Estimated by a model fitted to DFT

NbIr(110) (P4/mmm)/Tm(10-10) (P6_3/mmc) interface | ML-predicted r2SCAN+rVV10 | work of separation 3.83 J m-2